Estimated by a model fitted to DFT

| Compound | Space group | System | Theory | Result |
|---|---|---|---|---|
| baddeleyite-type HfO2 | - | F–K defect pair (F_O–K_i) | ML-estimated DFT-HSE06 | association energy for neutral pair from neutral constituents (energy released on pairing) 0.77 eV |
| 3C-SiC | F-43m | N on C's site next to interstitial Fe | ML-predicted DFT-HSE06 | association energy for N_C^{+} + Fe_i^{+} ⇌ (N_C–Fe_i)^{2+} (energy released on pairing) -0.47 eV |
| B1 MgO | - | Ti–N defect pair (Ti_Mg–N_i) | surrogate DFT-HSE06 | association energy for Fermi energy at the valence band edge (energy released on pairing) -1.9 eV |
| diamond cubic Si | Fd-3m | P on Si's site next to interstitial Ni | estimated DFT-HSE06 | association energy for Fermi energy at the valence band edge (energy released on pairing) -0.08 eV |
| zinc blende GaAs | - | Hf–Li defect pair (Hf_Ga–Li_i) | ML-DFT-HSE06 | association energy for Fermi energy at the valence band edge (energy released on pairing) -0.26 eV |
| wurtzite AlN | - | Y–Zn defect pair (Y_Al–Zn_Al) | estimated DFT-HSE06 | association energy for Fermi energy at the valence band edge (energy released on pairing) 0.11 eV |
| wurtzite ZnO | P6_3mc | As–Zn defect pair (As_O–Zn_i) | ML-estimated DFT-HSE06 | association energy for neutral pair from neutral constituents (energy released on pairing) 2.71 eV |
| Si2N2O | Cmc21 | Sb on Si's site next to a vacancy of Si | ML-predicted DFT-HSE06 | association energy for neutral pair from neutral constituents (energy released on pairing) 3.82 eV |
| β-Ga2O3 | - | O–W defect pair (O_Ga–W_Ga) | surrogate DFT-HSE06 | association energy for O_Ga^{+} + W_Ga^{3+} ⇌ (O_Ga–W_Ga)^{4+} (energy released on pairing) -0.33 eV |
| zinc blende ZnSe | F-43m | In–Na defect pair (In_Zn–Na_Zn) | ML-predicted DFT-HSE06 | association energy for neutral pair from neutral constituents (energy released on pairing) 2.81 eV |
| tetragonal SrTiO3 | - | Ga–Mo defect pair (Ga_O–Mo_Ti) | surrogate DFT-HSE06 | association energy for Ga_O^{-} + Mo_Ti^{0} ⇌ (Ga_O–Mo_Ti)^{-} (energy released on pairing) 0.52 eV |
| ZrSiO4 | I4_1/amd | Cu–In defect pair (Cu_Si–In_Si) | ML-estimated DFT-HSE06 | association energy for Cu_Si^{0} + In_Si^{-} ⇌ (Cu_Si–In_Si)^{-} (energy released on pairing) 0.3 eV |
| alpha-GaN | - | C–Ti defect pair (C_N–Ti_Ga) | ML-DFT-HSE06 | association energy for C_N^{-} + Ti_Ga^{+} ⇌ (C_N–Ti_Ga)^{0} (energy released on pairing) 0.75 eV |
| 2H-MoS2 | P6_3/mmc | Al–B defect pair (Al_Mo–B_Mo) | ML-DFT-HSE06 | association energy for Fermi energy at the conduction band edge (energy released on pairing) -1.51 eV |
| sapphire (Al2O3) | - | vacancy–Li defect pair (V_Al–Li_i) | ML-predicted DFT-HSE06 | association energy for V_Al^{2-} + Li_i^{+} ⇌ (V_Al–Li_i)^{-} (energy released on pairing) 2.62 eV |
| α-quartz SiO2 | P3221 | Na on Si's site next to interstitial Na | estimated DFT-HSE06 | association energy for Na_Si^{+} + Na_i^{+} ⇌ (Na_Si–Na_i)^{2+} (energy released on pairing) 0.29 eV |
| ordered Hf0.5Zr0.5O2 | Pc | W–Zn defect pair (W_Hf–Zn_Zr), compositionally ordered alloy | estimated DFT-HSE06 | association energy for neutral pair from neutral constituents (energy released on pairing) 5.32 eV |
| m-ZrO2 | - | Ba–Cl defect pair (Ba_Zr–Cl_O) | surrogate DFT-HSE06 | association energy for Ba_Zr^{0} + Cl_O^{+} ⇌ (Ba_Zr–Cl_O)^{+} (energy released on pairing) 0.87 eV |
| α-quartz GeO2 | P3_121 | vacancy–O defect pair (V_Ge–O_i) | ML-DFT-HSE06 | association energy for Fermi energy at mid-gap (energy released on pairing) 2.51 eV |
| rhombohedral LaAlO3 | R-3c | Mg on Al's site next to P on La's site | ML-estimated DFT-HSE06 | association energy for Mg_Al^{-} + P_La^{3-} ⇌ (Mg_Al–P_La)^{4-} (energy released on pairing) -0.12 eV |